Estimated by a model fitted to DFT

Nb3S4(11-20) on top of Ca4Bi2O(001) by ML-r2SCAN+rVV10 (remark: this method failed a lab check: work of separation) → interfacial work of separation 0.58 J/m²
HfRu(110) on top of PdSb2(110) by ML-r2SCAN+rVV10 → interfacial work of separation 2.99 J/m²
P63/mmc Tm(10-10) on P4/nmm PrOI(001) by ML-r2SCAN+rVV10 (remark: this method failed a lab check: work of separation) → interfacial work of separation 0.61 J/m²
YbIn(110) on top of AuSn(0001) by ML-r2SCAN+rVV10 → interfacial work of separation 2.43 J/m²